## Ti₃MgO₈ (#186)
ML-r2SCAN+U shifted to the HSE06 gap results
index of refraction for c-polarized light (589 nm): 2.22

## Ta₃Pb₂KO₁₀ (#123)
ML-r2SCAN shifted to the HSE06 gap results
index of refraction for c-polarized light (589 nm): 2.25

## Hg₂CeKH₈ (#166)
ML-r2SCAN shifted to the HSE06 gap results
index of refraction for c-polarized light (589 nm): 1.97

## SrZnAlO₃F (#174)
ML-r2SCAN shifted to the HSE06 gap results
index of refraction for c-polarized light (589 nm): 1.68